Surrogate-model predictions

Formula & Space group & System & Method & Remark & Trap level Et − Ev (1+/0) [eV] \\
\hline
monoclinic HfO2 & No. 14 & complex formed by a W atom occupying a Hf lattice site and a Ti atom occupying a Hf lattice site & surrogate HSE06 & shallow levels aren't counted & 3.45 \\